## Cs3KS9Se3Ta4 in P63mc, #186
ML-r2SCAN+rVV10 results
hole mass: 1.61 m_e

## Cu8Pt3 in C2/m, #12, (31-2) slab
ML-r2SCAN meta-GGA results
surface energy: 1.61 J/m2

## ZrSi2 on AlGaN2(000-1)
ML-r2SCAN with HSE06 band edges results
remark: this method failed a lab check
electron barrier: 1.82 eV

## Ba6Sr3Ge3Ru3O23 in C2/c
ML-r2SCANh results
electronic permittivity: 4.57

## junction between K0.5Ag0.5Ta0.75Nb0.25O3 and Ba0.5Pb0.5SnO3 grown on NdScO3(001)
an ML model of a dielectric-dependent hybrid with spin–orbit coupling results
remark: this method failed a lab check
electron barrier from the first layer into the second: -0.21 eV

## AgInTe2 in I-42d, Ag migration by the interstitial mechanism, charge: 1, path: the easiest
ML-HSE06 on a learned potential's paths results
migration barrier: 0.19 eV

## O9Rb4Re2 in Pm, #6
ML-r2SCAN meta-GGA results
static dielectric constant: 6.9

## Cs5Te9Y3 in I4/m, #87, T = 300 K
ML-r2SCAN meta-GGA results
isotopically pure lattice thermal conductivity: 0.49 W/(m K)